Task: estimate the ML-r2SCAN with HSE06's shift result for amorphous Te58Si30Ga12 oxide (remark: a learned potential made the glass; this method failed a lab check).
Answer: estimated Tauc-plot optical bandgap 3.79 eV

Task: estimate the ML-HSE06 hybrid DFT result for a Tl-on-Pb substitution in Na4PbO4 (P-1, No. 2) (remark: further charges may be stable).
Answer: acceptor ionization energy (-/0) 1.64 eV

Q: What does ML-r2SCAN+rVV10 with HSE06 band edges give for cubic CsCl(110) on top of cubic BeS(110)?
A: The valence-band edge of CsCl above that of BeS is -0.55 eV.

Task: estimate the ML model of a dielectric-dependent hybrid + SOC result for CaHfO3/BiAl0.25Sc0.75O3 on GdScO3(001) (remark: this method failed a lab check).
Answer: conduction-band edge of BiAl0.25Sc0.75O3 above that of CaHfO3 -2.01 eV

Task: estimate the ML-r2SCAN meta-GGA result for HoCu4Ag2O8 (I4mm, No. 107).
Answer: plasma frequency 1.97 eV

Q: What does ML-r2SCAN+rVV10 give for the hexagonal Yb3Si5(10-10)/monoclinic Al2O3(100) interface (remark: this method failed a lab check)?
A: The ideal work of separation (W_sep) is 0.77 J m⁻².

Q: What does ML-r2SCAN+rVV10 give for Pt(111) on Ni2Si(210) (Co2Si structure) (remark: this method failed a lab check)?
A: The separation work is 4.15 J m⁻².

Q: What does ML-r2SCAN+rVV10 give for Ge0.89As0.11 glass (remark: a learned potential made the glass)?
A: The elastic modulus is 71 GPa.

Q: What does ML-HSE06 + SOC give for the junction between InP0.5625Sb0.4375 and AlSb grown on InSb(110) (remark: this method failed a lab check)?
A: The valence-band edge of InP0.5625Sb0.4375 above that of AlSb is 0.06 eV.

Q: What does ML-r2SCAN+U give for TbMgO3 (Pnma, No. 62)?
A: The formation energy per atom is -3.14 eV atom⁻¹.

Task: estimate the ML-r2SCAN+rVV10 result for Pb(111)/Ta-terminated Ta2N(0001) (remark: this method failed a lab check).
Answer: separation work 2.75 J m⁻²

Q: What does ML-r2SCAN+rVV10 give for ordered Na0.8K0.2Br (Immm, No. 71)?
A: The electron effective mass m* is 0.35 m₀.